a-Al₀.₅₁Si₀.₃Sc₀.₁₄La₀.₀₅OxNy (N/(N+O) = 0.33) by ML-HSE06 (remark: a learned potential made the glass) => estimated band gap (tail states included) 4.19 eV